Estimates for ideal, clean interfaces

estimated r2SCAN+rVV10 run on Ce(111)/Ni₂B(112) (remark: this method has passed no lab check, and failed one on pairs that react) finished: ideal work of separation = 3.83 J/m²
estimated r2SCAN+rVV10 run on tetragonal NbIr(101) on an orthorhombic ZrSi₂(001) substrate finished: ideal work of separation = 3.79 J/m²
estimated r2SCAN+rVV10 run on I41/amd Mo2N(001) on I41/a HfGeO4(001) (remark: this method failed a lab check: work of separation) finished: ideal work of separation = 1.87 J/m²
estimated r2SCAN+rVV10 run on P-6m2 WN(10-10) on C2/c SnNb2O6(100) (remark: this method failed a lab check: work of separation) finished: ideal work of separation = 0.34 J/m²